Rough figures, taken from calculations and perturbed at random.

Property: binding energy (positive if they attract) (between neutral defects); system: a nearest-neighbor Ga_Zn–V_Zn pair in monoclinic IGZO (InGaZnO4) (P2/m, ordered arrangement of the alloy atoms) (remark: the host may rearrange around v_Zn(0)); approximate HSE06 value: 2.4 eV.
If you need the segregation energy (from the interior of Si0.25Ge0.75) for S in place of Ge or Si at the interface of Ge on Si0.25Ge0.75(001) (0.79×10¹⁴ per cm²) (remark: the alloy is an ordered stand-in), approximate r²SCAN gives -0.01 eV.
Within approximate HSE06, the migration barrier (along [0 0 1]) for Ge_i diffusion in β-silicon nitride (charge state 0) comes to 0.20 eV.
In this work, the unrelaxed work of separation for 1L-Bi2Se3 in contact with AuIn2 (111) at the approximate r²SCAN+rVV10 level is about 0.1 J/m².
Turning to a nearest-neighbor C_O–V_O pair in β-gallium oxide (C2/m) (remark: the host may rearrange around C_O–v_O(+4); the host may rearrange around C_O(+2)), the approximate r²SCAN binding energy (positive if they attract) (C_O(+2) + v_O(+2) → C_O–v_O(+4)) amounts to about -0.19 eV.
The migration barrier (within the (0 0 1) plane) that approximate r²SCAN assigns to Br_i diffusion in wurtzite beryllium oxide (charge state +1) is 1.9 eV.
Modelling Se substituting for Ge or Si at the Si/Si0.75Ge0.25(001) interface (at a coverage of 0.83 × 10¹⁴ atoms cm⁻²) (remark: the alloy is an ordered stand-in) with approximate r²SCAN, one finds that the segregation energy (from the interior of Si0.75Ge0.25) is 0.05 eV.
The approximate HSE06 binding energy (positive if they attract) (B_Ga(0) + v_Ga(-1) → B_Ga–v_Ga(-1)) for B on Ga's site next to a vacancy of Ga in wurtzite GaN (P63mc) (remark: B_Ga–v_Ga can rearrange into a lower defect) is -0.1 eV.
For a Σ3(111) grain boundary in Cu with its tight atom taken out, in a 3-fold cell, the segregation energy per defect expected from approximate r²SCAN (Ansatz, on a learned potential's structure, mesh ang: 32) is about -0.13 eV.
